Surrogate-model predictions for materials that may not exist:

Calculations on neutral Va<sub>Ag</sub> in Ag<sub>2</sub>Se<sub>3</sub>SiTeZn (No. 8) (at the Ag-rich extreme) with ML-r2SCAN+rVV10 yield a formation energy of 0.09 eV.

With ML-r2SCAN+rVV10, we obtain for a film of bcc Na(100) on orthorhombic BaAu<sub>2</sub>P<sub>4</sub>(011) (remark: this method failed a lab check) a work of separation of 1.21 J/m².

With ML-r2SCAN with HSE06's shift, we obtain for melt-quenched amorphous In<sub>0.25</sub>P<sub>0.14</sub>S<sub>0.61</sub> (remark: a learned potential made the glass; this method failed a lab check) an estimated Tauc gap of 2.25 eV.

With ML-r²SCAN, we obtain for a Pb<sub>4</sub>Pt<sub>3</sub>Zn(01-12) slab (No. 164) a work function of 4.13 eV.

Calculations on melt-quenched amorphous In<sub>0.44</sub>Zn<sub>0.34</sub>Ga<sub>0.22</sub>O<sub>x</sub> with ML-r2SCAN with HSE06's shift (remark: a learned potential made the glass; this method failed a lab check) yield an estimated Tauc gap of 2.18 eV.

With ML-r2SCAN+rVV10, we obtain for Ca<sub>2</sub>In<sub>2</sub>S<sub>4</sub>Se (No. 164) (calculated at 300 K) an isotopically pure lattice thermal conductivity of 7.4 W/(m K).

With ML-r2SCAN+rVV10, we obtain for amorphous Ga21Sb17Se62 (remark: a learned potential made the glass) a density of 4.91 g/cm³.

Calculations on C2/c LuNbO4(110) on Cc Cu2GeSe3(010), fit 2 with ML-r2SCAN+rVV10 with HSE06 band edges yield a valence offset (film less substrate) of -2.83 eV.

Calculations on melt-quenched amorphous Si<sub>0.56</sub>P<sub>0.35</sub>Hf<sub>0.09</sub>O<sub>2.175</sub> with ML-r2SCAN+rVV10 (remark: a learned potential made the glass) yield a density of 2.79 g/cm³.

With ML-r²SCAN, we obtain for Al<sub>5</sub>Ba<sub>5</sub>Ti (No. 187) a plasma frequency of 1.74 eV.

Calculations on the InP<sub>0.375</sub>As<sub>0.625</sub>/In<sub>0.25</sub>Ga<sub>0.75</sub>As<sub>0.75</sub>Sb<sub>0.25</sub> heterojunction, coherently strained to (001)-oriented InP<sub>0.8125</sub>Sb<sub>0.1875</sub> with ML-HSE06 + spin-orbit coupling (remark: this method failed a lab check) yield a hole barrier from the first layer into the second of -0.44 eV.

Calculations on CdCs<sub>2</sub>GeSe<sub>4</sub> (No. 49) with ML-r2SCANh yield a formation energy of -1.02 eV per atom.